Task: estimate the ML-r2SCAN result for a dilute Se dopant in Ag (space group P6₃/mmc, #194).
Answer: heat of solution from its element 0.10 eV

Q: What does ML-HSE06 give for Ti(Te) in ordered MgTe₀.₅Se₀.₅ (space group P4̄m2, #115) (remark: further charges may be stable)?
A: The transition level above valence band (0/-1) is 2.24 eV.

Q: What does ML-r²SCAN with HSE06 band edges give for TaIr₃ in contact with 4H-SiC(0001̄) (remark: this method failed a lab check)?
A: The electron barrier is 1.08 eV.

Task: estimate the ML-r²SCAN+rVV10 result for Pd₃Rb₂S₄ (space group Fmmm, #69) (remark: without LO-TO splitting).
Answer: highest zone-center phonon 354 cm-1

Task: estimate the ML-HSE06 result for AgB₃Cl₈ (space group C2/m, #12).
Answer: estimated band gap 5.14 eV

Q: What does ML-r²SCAN with HSE06 band edges give for Mn on Er's site in ErMoO4F (space group P21/c) (remark: further charges may be stable; 4f levels left out)?
A: The transition level above valence band (+1/0) is 1.33 eV.

Q: What does ML-r²SCAN+rVV10 give for amorphous Si₂₇.₃Nb₁₀.₆O₂₄.₂N₃₇.₉ (remark: a learned potential made the glass)?
A: The formation energy is -1.73 eV/atom.

Task: estimate the ML-r2SCAN result for CuSrSeO₆ (space group C222, #21).
Answer: formation energy -1.21 eV/atom

Task: estimate the ML-r²SCAN+rVV10 with HSE06 band edges result for Mg(0001) on Sc2Si2O7(111) (thortveitite structure).
Answer: electron barrier 1.34 eV

Task: estimate the ML-r2SCAN result for AlIn deposited on amorphous ZrO₂ (remark: a learned potential made the glass).
Answer: unrelaxed work of separation 1.45 J/m²

Task: estimate the ML-HSE06 with spin–orbit coupling result for In₀.₆₂₅Ga₀.₃₇₅As₀.₅₆₂₅P₀.₄₃₇₅/GaAs₀.₄₃₇₅P₀.₁₈₇₅Sb₀.₃₇₅ grown on InP(001) (remark: this method failed a lab check).
Answer: electron barrier from the first layer into the second 0.30 eV

Task: estimate the ML-r2SCAN result for Ti₃Sb deposited on amorphous ZrO₂ (remark: a learned potential made the glass; this method failed a lab check).
Answer: effective work function 3.74 eV